Rough figures, taken from calculations and perturbed at random

| Formula | Space group | Case | Method | Remark | Result |
|---|---|---|---|---|---|
| wurtzite GaN | P63mc | manganese atom occupying a gallium site | approximate HSE06 | - | depth of the +1/0 level below the CBM 2.51 eV |
| polar orthorhombic HfO2 | - | nearest-neighbour pair of Ti at a site normally held by Hf and a vacancy left by a missing Hf atom | approximate HSE06 | Ti_Hf–v_Hf(-4) may not be converged; Ti_Hf–v_Hf can rearrange into a lower defect | transition level below conduction band (-2/-4) 3.5 eV |
| zinc-blende CdTe | - | indium in place of one cadmium atom next to a vacant tellurium site | approximate HSE06 | - | +3/+1 transition level relative to the CBM (downward) 1.13 eV |
| β-Ga2O3 | C2/m | S_O-Ga_i pair | approximate HSE06 | at or just beyond a band edge in HSE06 | E_C − ε(+1/-1) -0.57 eV |
| monoclinic ZrO2 | P21/c | Mg_Zr-Nb_Zr pair | approximate HSE06 | - | -2/-3 level below the conduction band minimum -0.17 eV |
| alpha-quartz SiO2 | P3221 | C on Si's site | approximate HSE06 | some electrons of C_Si(-2) may be the host's own; the host may rearrange around C_Si(-2) | charge transition level (0/-2) below the conduction band minimum -0.26 eV |